Calculated results with some random noise added

- 2H-WSe2 [P63/mmc], complex of oxygen replacing a selenium atom and a vacancy on the tungsten site: approximate HSE06 ε(0/-1) above the valence band maximum -0.05 eV
- zinc-blende GaP, missing Ga atom beside a N_P substitution: approximate HSE06 (remark: N_P–v_Ga can rearrange into a lower defect) ε(-2/-3) above the valence band maximum 1.08 eV
- monoclinic ZrO2, complex of a Si_Zr substitution and a Sr_Zr substitution: approximate HSE06 (remark: the host may rearrange around Si_Zr–Sr_Zr(0)) ε(0/-2) referenced to the valence band edge 1.06 eV
- bixbyite Y2O3, 1NN complex of a single O vacancy with the Ca_Y substitutional defect: approximate HSE06 thermodynamic charge transition level (0/-1) from the valence band 4.36 eV
- β-Ga2O3, C on O's site next to Ti on Ga's site: approximate HSE06 (remark: C_O–Ti_Ga(+6) has rearranged away from the named sites; C_O–Ti_Ga(+6) may not be converged; the host may rearrange around C_O–Ti_Ga(+5); C_O–Ti_Ga(+5) may not be converged; the host may rearrange around C_O–Ti_Ga(+6)) thermodynamic charge transition level (+6/+5) from the valence band 1.27 eV
- alpha-GaN, substitutional Li on the Ga site and Be on the Ga sublattice on neighbouring sites: approximate HSE06 E(-2/-3) − E_VBM 2.37 eV
- diamond cubic Si, S occupying one Si site paired with the Cl interstitial at nearest-neighbour distance: approximate HSE06 position of the +1/0 level above the VBM 1.24 eV
- 4H-SiC, complex of boron substituting for carbon and a fluorine interstitial: approximate HSE06 E(+1/0) − E_VBM 0.41 eV